# Values estimated by a neural network for real and hypothetical materials (not first-principles results)

| crystal | space group | system | method | remark | result |
|---|---|---|---|---|---|
| Zn4SiN4 | P4_2/nmc, no. 137 | point defect C_{N} | ML-HSE06 hybrid DFT | further charges may be stable | (0/-1) CTL above the VBM 0.66 eV |
| La2Ni3 contact to CdS(0001) | - | - | ML-r²SCAN with HSE06 band edges | this method failed a lab check | φ_Bn -0.43 eV |
| LaBO3 | Pnma | - | ML-r²SCAN+rVV10 | - | formation energy -3.39 eV/atom |
| Sn2Ta2O7 | P4_12_12, no. 92 | - | ML-HSE06 hybrid DFT | - | predicted E_gap 2.86 eV |
| amorphous Si69H12N9O10 at 2.040 g/cm³ | - | - | ML-r²SCAN+rVV10 | a learned potential made the glass | E 79 GPa |
| I-doped Ag at 450 K | - | - | ML-r2SCAN meta-GGA | - | segregation free energy at grain boundaries (ΔF_seg) -0.67 eV |
| titanium | P6_3/mmc, no. 194 | dilute Sr impurity | ML-r2SCAN meta-GGA | - | E_sol relative to the pure solute element 3.34 eV |
| Ba4AuZn3 | Cmc2_1, no. 36 | - | ML-r2SCAN meta-GGA | - | bulk modulus B_0 20.0 GPa |
| non-crystalline W0.88Y0.12O0.255N1.71 | - | - | ML-r²SCAN+rVV10 | a learned potential made the glass | E 137 GPa |
| non-crystalline 24Al2O3·37SiO2·26ZnO·13B2O3 | - | - | ML-r²SCAN+rVV10 | a learned potential made the glass | material density 2.97 g/cc |
| niobium(IV) diphosphate | P2_1, no. 4 | temp. 300 K | ML-r2SCAN meta-GGA | - | isotope-pure lattice thermal conductivity (LTC) 2.16 W/mK |
| bilayer of La2O3 | - | - | ML-r²SCAN+rVV10 | this method failed a lab check | separation energy per unit area 0.384 J m⁻² |
| amorphous Si10Ge5Se85 | - | - | ML-r2SCAN meta-GGA | a learned potential made the glass | ε(0) 7.24 |
| amorphous Si52Y39Mg9 oxide | - | - | ML-r2SCAN meta-GGA | a learned potential made the glass | energy of formation per atom -3.28 eV/atom |
| Pm-3m ScAl3(100) on Fd-3m ZnGa2O4(100) | - | - | ML-r²SCAN+rVV10 | this method failed a lab check | work of separation per unit area 2.84 J m⁻² |
| TiO2 | C2/m | (001) surface | an ML model of the study of adsorption in HSE06 (starting from r²SCAN+rVV10's structures) | - | E_ads of CO (HSE06) -0.10 eV |